ML estimates for known or invented materials (not simulated directly)

Formula  Functional  Density [g/cm³]
Si-Al-La-O glass (cation ratio Si:Al:La = 48:46:6)  an ML model of a learned potential  2.74
amorphous Si45Sc31Al24 oxide  an ML model of a learned potential  2.79
amorphous As38Sb18Te44  an ML model of a learned potential  5.59
silicon-antimony-tellurium-selenium glass (17 at.% Si, 15 at.% Sb, 59 at.% Te and 9 at.% Se)  an ML model of a learned potential  4.90
Si-Al-Ta-O glass (cation ratio Si:Al:Ta = 55:30:15)  an ML model of a learned potential  3.10
gallium-germanium-sulfur glass (4 at.% Ga, 10 at.% Ge and 86 at.% S)  an ML model of a learned potential  2.21
arsenic-antimony-selenium glass (55 at.% As, 16 at.% Sb and 29 at.% Se)  an ML model of a learned potential  4.81
gallium-tellurium-selenium glass (30 at.% Ga, 27 at.% Te and 43 at.% Se)  an ML model of a learned potential  4.84
Si-Al-Ti-O glass (cation ratio Si:Al:Ti = 70:26:4)  an ML model of a learned potential  2.30
amorphous Si89Sr11 oxide  an ML model of a learned potential  2.45
amorphous La53As41Sc6 oxynitride with 20% N  an ML model of a learned potential  5.37
Si32.8Mg5.8O41.8N19.7 glass  an ML model of a learned potential  2.61
amorphous Ta47Al28Se25 oxide  an ML model of a learned potential  5.09
germanium-silicon-selenium-sulfur glass (15 at.% Ge, 21 at.% Si, 51 at.% Se and 13 at.% S)  an ML model of a learned potential  3.24
Al22.5Si18.4O36N23 glass  an ML model of a learned potential  2.85
Sr/Ta-doped SiO2 glass (10 cation % Sr and 3 cation % Ta)  an ML model of a learned potential  2.59
(Si0.65Ti0.35)O2 glass  an ML model of a learned potential  2.63
Mg-Si-Sc-O glass (cation ratio Mg:Si:Sc = 47:37:16)  an ML model of a learned potential  2.90
Ga24.4Si15.3Y1.7O37N21.7 glass  an ML model of a learned potential  3.80
Si-Ta-Mg-O glass (cation ratio Si:Ta:Mg = 65:27:8)  an ML model of a learned potential  3.63
Te33.8Y3.3O43.4N19.5 glass  an ML model of a learned potential  4.77
germanium-arsenic-antimony-tellurium-selenium glass (19 at.% Ge, 33 at.% As, 8 at.% Sb, 30 at.% Te and 10 at.% Se)  an ML model of a learned potential  5.10
Si-La-Sr-O glass (cation ratio Si:La:Sr = 55:25:20)  an ML model of a learned potential  3.91
gallium-arsenic-selenium-sulfur glass (6 at.% Ga, 16 at.% As, 39 at.% Se and 39 at.% S)  an ML model of a learned potential  3.45